TiNb2Al4Pd7 [P1, triclinic] was studied in ML-r²SCAN, where its elastic stiffness C66 equals 70.9 GPa.

RhPS [Pbca, orthorhombic] was studied in ML-r²SCAN+rVV10, where its elastic stiffness C66 equals 96.3 GPa.

Within ML-r²SCAN+rVV10 and r²SCAN, TlZnInPo2Se2 [I2_12_12_1, orthorhombic] is found to have an elastic stiffness C66 of 17.0 GPa.

Within ML-r²SCAN, La2NiAu3 [Pmm2, orthorhombic] is found to have an elastic stiffness C66 of 17.0 GPa.

Within ML-r²SCAN+rVV10, KPrS2 [C2/c, monoclinic] is found to have an elastic stiffness C66 of 26.2 GPa.

YHfGaAgSn2 [P4/mmm, tetragonal] was studied in ML-r²SCAN, where its elastic stiffness C66 equals 51.6 GPa.

Within ML-r²SCAN, Cu4Fe3Pt [P4/mmm, tetragonal] is found to have an elastic stiffness C66 of 88.2 GPa.

CuSe2S2N [Pm, monoclinic] was studied in ML-r²SCAN, where its elastic stiffness C66 equals 9.9 GPa.

HfTi2Au [Cmcm, orthorhombic] was studied in ML-r²SCAN, where its elastic stiffness C66 equals 53.3 GPa.

Y12ZrSi3 [P4/mmm, tetragonal] was studied in ML-r²SCAN, where its elastic stiffness C66 equals 40.9 GPa.

Within ML-r²SCAN, Cs3MnO2 [P4_12_12, tetragonal] is found to have an elastic stiffness C66 of 8.5 GPa.

Within ML-r²SCAN, Sm2MoO6 [P42/mnm] is found to have an elastic stiffness C66 of 147.8 GPa.

Within ML-r²SCAN+rVV10, C4K12AgN10O2 [P2_1/c, monoclinic] is found to have an elastic stiffness C66 of 14.1 GPa.

TiNi2Pt3 [Cmmm, orthorhombic] was studied in ML-r²SCAN, where its elastic stiffness C66 equals 132.0 GPa.

Within ML-r²SCAN, BaMn2C2 [I4/mmm, tetragonal] is found to have an elastic stiffness C66 of 97.7 GPa.

MnV6Al [Amm2, orthorhombic] was studied in ML-r²SCAN, where its elastic stiffness C66 equals 59.1 GPa.